* a-Zn$_{0.62}$Ga$_{0.26}$W$_{0.12}$O$_{1.37}$: ML-r2SCAN+rVV10 (remark: a learned potential made the glass) volumetric mass density 5.76 g/cc
* W$_{0.7}$B$_{0.3}$ metallic glass: ML-DFT-r2SCAN (remark: a learned potential made the glass) volumetric mass density 16.45 g/cc
* a-Po$_{76}$Te$_{24}$: ML-r2SCAN+rVV10 (remark: a learned potential made the glass) volumetric mass density 6.41 g/cc
* amorphous Al47In42Ge11 oxide: ML-r2SCAN+rVV10 (remark: a learned potential made the glass) volumetric mass density 5.01 g/cc
* amorphous Ti69Ta22Fe9 oxide: ML-r2SCAN+rVV10 (remark: a learned potential made the glass) volumetric mass density 5.14 g/cc
* a-Si$_{0.65}$Al$_{0.21}$P$_{0.14}$O$_{1.965}$: ML-r2SCAN+rVV10 (remark: a learned potential made the glass) volumetric mass density 2.30 g/cc
* amorphous Mg61Ni27B12 oxynitride with 17% N: ML-r2SCAN+rVV10 (remark: a learned potential made the glass) volumetric mass density 3.40 g/cc
* a-Si$_{40}$Ta$_{43}$Te$_{17}$: ML-r2SCAN+rVV10 (remark: a learned potential made the glass) volumetric mass density 9.78 g/cc
* amorphous B48Nb52: ML-DFT-r2SCAN (remark: a learned potential made the glass) volumetric mass density 7.12 g/cc
* a-Hf$_{0.49}$Al$_{0.26}$Sc$_{0.25}$O$_{1.745}$: ML-r2SCAN+rVV10 (remark: a learned potential made the glass) volumetric mass density 6.85 g/cc
* a-Bi$_{0.68}$Ge$_{0.32}$O$_{1.66}$: ML-r2SCAN+rVV10 (remark: a learned potential made the glass) volumetric mass density 7.43 g/cc
* amorphous Zr73Ge20In7 oxide: ML-r2SCAN+rVV10 (remark: a learned potential made the glass) volumetric mass density 5.36 g/cc